Properties predicted by machine learning (not calculations):

We ran ML-r2SCAN with HSE06 band edges on Be on B's site in BAs (F-43m) (remark: further charges may be stable) and found that its (0/-1) thermodynamic transition level above the valence band edge is 0.06 eV. We ran ML-r2SCAN+rVV10 with HSE06 band edges on In on Sn's site in AgInSnTe4 (I-4) (remark: further charges may be stable) and found that its (0/-1) thermodynamic transition level above the valence band edge is 0.02 eV. We ran ML-DFT-HSE06 on Te-site F in tetragonal ordered CuIn$_{0.5}$Al$_{0.5}$Te$_2$ (#82) (remark: further charges may be stable) and found that its (0/-1) thermodynamic transition level above the valence band edge is 0.63 eV. When Mg-site Tc in orthorhombic Ba$_2$MgBiSb (#36) is calculated with ML-DFT-HSE06 (remark: further charges may be stable), the (0/-1) thermodynamic transition level above the valence band edge is 0.90 eV. When a missing Mg atom in orthorhombic CsMg$_2$SiAsP$_2$ (#41) is calculated with ML-r2SCAN with HSE06 band edges (remark: further charges may be stable), the (0/-1) thermodynamic transition level above the valence band edge is 0.55 eV. When antisite Zn on the Sr sublattice in tetragonal SrZnPF (#129) is calculated with ML-DFT-HSE06 (remark: further charges may be stable), the (0/-1) thermodynamic transition level above the valence band edge is 1.12 eV. When C on As's site in CdAs2 (I4122) is calculated with ML-r2SCAN+rVV10 with HSE06 band edges (remark: further charges may be stable), the (0/-1) thermodynamic transition level above the valence band edge is 0.18 eV. When a missing P atom in tetragonal HgIn$_2$SnP$_4$ (#121) is calculated with ML-DFT-HSE06 (remark: further charges may be stable), the (0/-1) thermodynamic transition level above the valence band edge is 0.85 eV. We ran ML-r2SCAN+rVV10 with HSE06 band edges on Te-site Sb in rhombohedral GaGeTe (gallium germanium telluride) (#166) (remark: further charges may be stable) and found that its (0/-1) thermodynamic transition level above the valence band edge is 0.00 eV. We ran ML-r2SCAN with HSE06 band edges on O-site N in orthorhombic Ba$_2$SrO$_3$ (#71) (remark: further charges may be stable) and found that its (0/-1) thermodynamic transition level above the valence band edge is 2.19 eV. When In on Nb's site in Ba2ScNbS6 (R-3m) is calculated with ML-r2SCAN with HSE06 band edges (remark: further charges may be stable), the (0/-1) thermodynamic transition level above the valence band edge is 0.13 eV. We ran ML-DD-RSH-CAM on Ca-site Li in orthorhombic dicalcium stannide (remark: further charges may be stable) and found that its (0/-1) thermodynamic transition level above the valence band edge is 0.00 eV. We ran ML-DFT-HSE06 on Nb on Al's site in Nb2Co2AlSb (I-42d) (remark: further charges may be stable) and found that its (0/-1) thermodynamic transition level above the valence band edge is 1.17 eV. When S-site Sb in rhombohedral Ge$_3$Ir$_2$S$_3$ (#148) is calculated with ML-DFT-HSE06 (remark: further charges may be stable), the (0/-1) thermodynamic transition level above the valence band edge is 0.02 eV. When Zn-site Li in orthorhombic Zn$_3$BeO$_4$ (#31) is calculated with ML-r2SCAN with HSE06 band edges (remark: further charges may be stable), the (0/-1) thermodynamic transition level above the valence band edge is 0.67 eV. When As-site Te in orthorhombic InAsS$_3$ (#62) is calculated with ML-r2SCAN+rVV10 with HSE06 band edges (remark: further charges may be stable), the (0/-1) thermodynamic transition level above the valence band edge is 1.27 eV. When a Si vacancy in cubic Si (elemental silicon) (#227) is calculated with ML-DD-RSH-CAM (remark: further charges may be stable), the (0/-1) thermodynamic transition level above the valence band edge is 0.72 eV. We ran ML-r2SCAN with HSE06 band edges on O-site I in tetragonal BaLa$_2$PtO$_5$ (#127) (remark: further charges may be stable) and found that its (0/-1) thermodynamic transition level above the valence band edge is 2.86 eV. We ran ML-DFT-HSE06 on a missing Se atom in hexagonal ordered BeSe$_{0.25}$S$_{0.75}$ (#194) (remark: further charges may be stable) and found that its (0/-1) thermodynamic transition level above the valence band edge is 3.10 eV. When a missing C atom in monoclinic C$_{13}$H$_{14}$BrNO (#4) is calculated with ML-DFT-HSE06 (remark: further charges may be stable), the (0/-1) thermodynamic transition level above the valence band edge is 4.02 eV. We ran ML-r2SCAN with HSE06 band edges on Zn-site Ga in tetragonal ZnSnN$_2$ (zinc tin nitride) (#122) (remark: further charges may be stable) and found that its (0/-1) thermodynamic transition level above the valence band edge is 1.66 eV. When antisite S on the Na sublattice in monoclinic ordered Na$_{1.5}$Li$_{0.5}$CeS$_3$ (#12) is calculated with ML-r2SCAN with HSE06 band edges (remark: further charges may be stable), the (0/-1) thermodynamic transition level above the valence band edge is 1.40 eV. We ran ML-r2SCAN with HSE06 band edges on Si-site Al in monoclinic ZnSiAsP (#9) (remark: further charges may be stable) and found that its (0/-1) thermodynamic transition level above the valence band edge is 0.02 eV. We ran ML-DD-RSH-CAM on Cu vacancy in SrCuSF (P4/nmm) (remark: further charges may be stable) and found that its (0/-1) thermodynamic transition level above the valence band edge is 0.21 eV. We ran ML-DD-RSH-CAM on a missing Cl atom in monoclinic CsTaH$_2$Cl$_8$ (#12) (remark: further charges may be stable) and found that its (0/-1) thermodynamic transition level above the valence band edge is 5.37 eV. When Ac-site Mo in monoclinic K$_3$Ac(PO$_4$)$_2$ (#11) is calculated with ML-DFT-HSE06 (remark: further charges may be stable), the (0/-1) thermodynamic transition level above the valence band edge is 5.17 eV. When Ga-site Co in orthorhombic BaLaGaO$_4$ (#19) is calculated with ML-r2SCAN with HSE06 band edges (remark: further charges may be stable), the (0/-1) thermodynamic transition level above the valence band edge is 3.02 eV. We ran ML-r2SCAN with HSE06 band edges on Ga-site Mg in monoclinic Ga$_2$S$_3$ (digallium trisulfide) (#9) (remark: further charges may be stable) and found that its (0/-1) thermodynamic transition level above the valence band edge is 0.81 eV. We ran ML-r2SCAN+rVV10 with HSE06 band edges on Si on As's site in Sr3As4 (Fdd2) (remark: further charges may be stable) and found that its (0/-1) thermodynamic transition level above the valence band edge is 0.64 eV. When Ca-site Li in triclinic CaSi$_2$O$_5$ is calculated with ML-DD-RSH-CAM (remark: further charges may be stable), the (0/-1) thermodynamic transition level above the valence band edge is 2.27 eV. We ran ML-DD-RSH-CAM on Al vacancy in Al2ZnSe3S (Pc) (remark: further charges may be stable) and found that its (0/-1) thermodynamic transition level above the valence band edge is 1.47 eV. When Ni on Bi's site in DyBi2O4I (P4/mmm) is calculated with ML-r2SCAN with HSE06 band edges (remark: further charges may be stable; 4f levels left out), the (0/-1) thermodynamic transition level above the valence band edge is 0.54 eV.